Approximate values from a learned model for possibly hypothetical materials

an ML model of a dielectric-dependent hybrid + spin-orbit coupling run on BaTi0.5Sn0.5O3/SrTi0.75Sn0.25O3 heterojunction, strained to SrSnO3 (001) (remark: this method failed a lab check) finished: hole barrier from the first layer into the second = -0.26 eV
ML-r2SCAN+rVV10 with HSE06 band edges run on Re(0001) on KMgF3(110) (cubic perovskite structure) finished: electron barrier = 3.45 eV
ML-hybrid DFT (HSE06) run on sodium beryllium fluoride (Na2BeF4) (P2_1/c, #14) finished: predicted band gap = 9.46 eV
ML-DFT (r2SCAN) run on CaGeAs2 (I-42d) finished: electronic permittivity = 10.3
ML-r2SCAN+rVV10 run on SrLa5Te6 (C2/m) (remark: without LO-TO splitting) finished: highest zone-center phonon = 154 cm⁻¹
ML-r2SCAN, quasi-harmonic to first order run on Li2ZrScSbO7 (P-1) finished: mean linear thermal expansion at 300 K by r2SCAN = 9.0 10⁻⁶/K
ML-r2SCAN+rVV10 run on trigonal MgCl2 (0001)/rhombohedral RbHoS2 (0001) interface (remark: this method failed a lab check) finished: work of separation = 0.12 J/m²
ML-r2SCAN with HSE06's shift run on Ta-La-O-N glass (cation ratio Ta:La = 78:22, N/(N+O) = 0.15) (remark: a learned potential made the glass; this method failed a lab check) finished: predicted Tauc gap = 3.95 eV
ML-r2SCAN+U+rVV10, with HSE06's ε∞ run on vanadium molybdenum oxide (V3MoO6) (R3, #146) finished: static dielectric constant = 15.6
ML-hybrid DFT (HSE06) run on amorphous Sr47Ti28Si25 oxide (remark: a learned potential made the glass) finished: predicted gap with tail states = 4.76 eV
ML-DFT (r2SCAN) run on potassium tin sulfide (K2SnS3) (Cmc2_1, #36) finished: mean lattice thermal conductivity with one isotope of each element at 300 K by the Boltzmann equation in r2SCAN = 0.74 W/(m K)
ML-r2SCAN+rVV10 run on Sn3TlSrGe3SbTe9 (P2_1, #4) finished: electron effective mass = 0.30 electron masses
ML-r2SCAN+U run on copper tantalum oxide (Cu3Ta7O19) (P6_3/m, #176) finished: formation energy = -2.76 eV per atom
ML-DFT (r2SCAN) run on Co-Pd compound Co4Pd (I4/m, #87) finished: shear modulus = 81 GPa
ML-DFT (r2SCAN) run on Y3Cd/a-HfO2 interface (remark: a learned potential made the glass; this method failed a lab check) finished: effective work function = 3.29 eV
ML-hybrid DFT (HSE06) run on amorphous La73Ta20Si7 oxide (remark: a learned potential made the glass) finished: predicted gap with tail states = 5.01 eV